Values estimated by a neural network:

When the (010) facet of C2H4NaO6P [#13] (from the bulk band edges) is calculated with ML-hybrid DFT (HSE06), the ionisation energy is 7.98 eV.
When the (110) surface of AgCrNiF6 [C2/c] (from the bulk band edges) is calculated with ML-hybrid DFT (HSE06), the ionisation energy is 7.39 eV.
When the (401) surface of Pa3Te3H3SeS2 [C2] (from the bulk band edges) is calculated with ML-hybrid DFT (HSE06), the ionisation energy is 5.70 eV.
We ran ML-hybrid DFT (HSE06) on the (10-1) facet of CoIn2Te4 [#8] (from the bulk band edges) and found that its ionisation energy is 5.46 eV.
When the (20-1) facet of Ba2Ti6O13 [#12] (from the bulk band edges) is calculated with ML-r2SCAN+U, the ionisation energy is 3.19 eV.
When the (010) surface of Ba2NiAlN3 [Pbca] (from the bulk band edges) is calculated with ML-DFT (r2SCAN), the ionisation energy is 1.93 eV.
When the (10-1) facet of ordered SnTe0.2S0.8 [#9] (from the bulk band edges) is calculated with ML-hybrid DFT (HSE06), the ionisation energy is 4.85 eV.
When the (001) facet of CuVF5 [#15] (from the bulk band edges) is calculated with ML-r2SCAN+U, the ionisation energy is 6.79 eV.
When the (20-21) surface of CaCoOSe [P63mc] (from the bulk band edges) is calculated with ML-hybrid DFT (HSE06), the ionisation energy is 5.70 eV.
We ran ML-r2SCAN+rVV10 on the (110) facet of TiCd3Ga4As4O9 [#215] (from the bulk band edges) and found that its ionisation energy is 5.00 eV.
When the (0001) facet of IrInGaF6 [#149] (from the bulk band edges) is calculated with ML-hybrid DFT (HSE06), the ionisation energy is 5.90 eV.
When the (101) facet of lithium amide (LiNH2) [#111] (from the bulk band edges) is calculated with ML-hybrid DFT (HSE06), the ionisation energy is 5.35 eV.
When the (01-12) surface of CaZr4(AsO4)6 [R-3] (from the bulk band edges) is calculated with ML-hybrid DFT (HSE06), the ionisation energy is 9.08 eV.
We ran ML-DFT (r2SCAN) on the (10-2) surface of NaTl2BiF6 [P21/c] (from the bulk band edges) and found that its ionisation energy is 6.23 eV.
We ran ML-r2SCAN+rVV10 on the (120) facet of Fr2MoOBr5 [#62] (from the bulk band edges) and found that its ionisation energy is 6.06 eV.
When the (0001) facet of KBeAs [#194] (from the bulk band edges) is calculated with ML-hybrid DFT (HSE06), the ionisation energy is 1.72 eV.
We ran ML-hybrid DFT (HSE06) on the (010) facet of Li5AgS3 [#15] (from the bulk band edges) and found that its ionisation energy is 5.27 eV.
When the (001) surface of LaPrCr2O6 [Pmc21] (from the bulk band edges) is calculated with ML-hybrid DFT (HSE06) (remark: 4f levels left out), the ionisation energy is 5.77 eV.
When the (101) facet of Sr3Cu2Sc2O5S2 [#139] (from the bulk band edges) is calculated with ML-DFT (r2SCAN), the ionisation energy is 3.48 eV.
We ran ML-DFT (r2SCAN) on the (001) facet of Ca2InNb3O10 [#4] (from the bulk band edges) and found that its ionisation energy is 5.44 eV.
We ran ML-hybrid DFT (HSE06) on the (100) surface of CaCo(OH)4·H2O [P2/c] (from the bulk band edges) and found that its ionisation energy is 5.30 eV.
We ran ML-DFT (r2SCAN) on the (2-1-11) surface of Ga3BP4 [P3] (from the bulk band edges) and found that its ionisation energy is 5.34 eV.
We ran ML-hybrid DFT (HSE06) on the (001) facet of Mg2GeSb2As2 [#61] (from the bulk band edges) and found that its ionisation energy is 4.85 eV.
We ran ML-DFT (r2SCAN) on the (130) facet of Ca3GaN3 [#63] (from the bulk band edges) and found that its ionisation energy is 3.17 eV.